Estimated by a model fitted to DFT

When Pt2Te3(0001) [R-3m] with a CoGa(110) [Pm-3m] overlayer is calculated with ML-predicted r2SCAN+rVV10, the work of separation (WoS) is 1 J m⁻².

When titanium dioxide (112) [I4_1/amd] with a bismuth ferrite (11-20) [R3c] overlayer is calculated with ML-predicted r2SCAN+rVV10, the work of separation (WoS) is 1.1 J m⁻².

When niobium diselenide (0001) [P6_3/mmc] with an iron rhodium (100) [Pm-3m] overlayer is calculated with ML-predicted r2SCAN+rVV10, the work of separation (WoS) is 2.4 J m⁻².

We ran ML-predicted r2SCAN+rVV10 on tantalum(110) [Im-3m] with a scandium monosilicide (010) [Cmcm] overlayer and found that its work of separation (WoS) is 3.2 J m⁻².

We ran ML-predicted r2SCAN+rVV10 on calcium titanate (010) [Pnma] with a La4Ti3O12(10-14) [R-3] overlayer and found that its work of separation (WoS) is 1.5 J m⁻².

When Pt(111) on Ta2O5(110) (B-type pentoxide structure) is calculated with ML-predicted r2SCAN+rVV10 (remark: this method failed a lab check: a work of adhesion's change between two substrates), the interfacial cleavage energy is 1.2 J m⁻².

We ran ML-predicted r2SCAN+rVV10 on indium monoselenide (0001) [R3m] with a RbDyS2(0001) [R-3m] overlayer and found that its work of separation (WoS) is 0.2 J m⁻².

We ran ML-predicted r2SCAN+rVV10 on P63/mcm Nb5N6(10-10) on P42/nmc HfO2(100) (remark: this method failed a lab check: work of separation) and found that its work of separation (WoS) is 2.4 J m⁻².

We ran ML-predicted r2SCAN+rVV10 on Pd(001) on NbSi2(0001) (C40 structure) (remark: this method has passed no lab check, and failed one on pairs that react) and found that its interfacial cleavage energy is 4.4 J m⁻².

When I4/mmm WSi2(101) on Cmcm YSi(111) is calculated with ML-predicted r2SCAN+rVV10, the work of separation (WoS) is 2.3 J m⁻².

We ran ML-predicted r2SCAN+rVV10 on I4/mmm Mn2Au(103) on R3m BaTiO3(11-20) (remark: this method failed a lab check: work of separation) and found that its work of separation (WoS) is 1.4 J m⁻².

When copper germanium telluride (121) [Imm2] with a thorium monotelluride (111) [Pm-3m] overlayer is calculated with ML-predicted r2SCAN+rVV10, the work of separation (WoS) is 2.9 J m⁻².

When YNi2(100) [Fd-3m] with a dicobalt silicide (100) [Pnma] overlayer is calculated with ML-predicted r2SCAN+rVV10, the work of separation (WoS) is 3.9 J m⁻².

When niobium digermanide (10-10) [P6_222] with a NbAu2(11-20) [P6/mmm] overlayer is calculated with ML-predicted r2SCAN+rVV10, the work of separation (WoS) is 3.1 J m⁻².

When tantalum nitride (100) [Fm-3m] with a Nb6C5(11-1) [C2/m] overlayer is calculated with ML-predicted r2SCAN+rVV10, the work of separation (WoS) is 3.4 J m⁻².

We ran ML-predicted r2SCAN+rVV10 on Zr3AlN(001) [Cmcm] with an ytterbium(100) [Fm-3m] overlayer and found that its work of separation (WoS) is 1.9 J m⁻².

When Fm-3m CoSi2(110) on I41/a SrZnF4(001) is calculated with ML-predicted r2SCAN+rVV10 (remark: this method failed a lab check: work of separation), the work of separation (WoS) is 0.5 J m⁻².

We ran ML-predicted r2SCAN+rVV10 on zinc oxide (0001)A [P6_3mc] with a strontium(0001) [P6_3/mmc] overlayer (remark: this method failed a lab check: work of separation) and found that its work of separation (WoS) is 3.1 J m⁻².

We ran ML-predicted r2SCAN+rVV10 on P4/mmm TiAlN2(001) [rock salt (100)] on Fdd2 Y3Ge5(001) and found that its work of separation (WoS) is 2.4 J m⁻².

When tantalum disilicide (0001) [P6_422] with a lutetium(10-11) [P6_3/mmc] overlayer is calculated with ML-predicted r2SCAN+rVV10, the work of separation (WoS) is 3.3 J m⁻².

When Ti4O5(100) [I4/m] with a TiRu(110) [Pm-3m] overlayer is calculated with ML-predicted r2SCAN+rVV10, the work of separation (WoS) is 3.2 J m⁻².

When Mo5Ge3(110) [I4/mcm] with a ditungsten carbide (010) [Pbcn] overlayer is calculated with ML-predicted r2SCAN+rVV10, the work of separation (WoS) is 5.1 J m⁻².

When gadolinium niobate (110) [C2/c] with a niobium pentoxide (001) [C2/c] overlayer is calculated with ML-predicted r2SCAN+rVV10, the work of separation (WoS) is 1.2 J m⁻².

We ran ML-predicted r2SCAN+rVV10 on indium monoselenide (0001) [R3m] with a cobalt(100) [Fm-3m] overlayer (remark: this method failed a lab check: work of separation) and found that its work of separation (WoS) is 1.1 J m⁻².

We ran ML-predicted r2SCAN+rVV10 on Re(0001) on NiGe(111) (MnP structure) (remark: this method has passed no lab check, and failed one on pairs that react) and found that its interfacial cleavage energy is 3.9 J m⁻².

We ran ML-predicted r2SCAN+rVV10 on thulium(10-11) [P6_3/mmc] with a Nb2AlC(0001) [P6_3/mmc] overlayer and found that its work of separation (WoS) is 3.4 J m⁻².

When scandium diboride (10-11) [P6/mmm] with a protactinium nitride (100) [Fm-3m] overlayer is calculated with ML-predicted r2SCAN+rVV10, the work of separation (WoS) is 2 J m⁻².

We ran ML-predicted r2SCAN+rVV10 on potassium chloride (100) [Fm-3m] with a SrBi2O4(100) [C2/m] overlayer and found that its work of separation (WoS) is 0.2 J m⁻².

We ran ML-predicted r2SCAN+rVV10 on cobalt(0001) [P6_3/mmc] with a tantalum(111) [Im-3m] overlayer and found that its work of separation (WoS) is 4.2 J m⁻².

We ran ML-predicted r2SCAN+rVV10 on LaOS(201) [Cmce] with a niobium monoxide (100) [Pm-3m] overlayer (remark: this method failed a lab check: work of separation) and found that its work of separation (WoS) is 2.3 J m⁻².

We ran ML-predicted r2SCAN+rVV10 on GST124(0001) [R-3m] with a Nb2AlC(0001) [P6_3/mmc] overlayer (remark: this method failed a lab check: work of separation) and found that its work of separation (WoS) is 2.4 J m⁻².

We ran ML-predicted r2SCAN+rVV10 on PtCoO2(0001) [R-3m] with a PdCoO2(01-12) [R-3m] overlayer and found that its work of separation (WoS) is 3.8 J m⁻².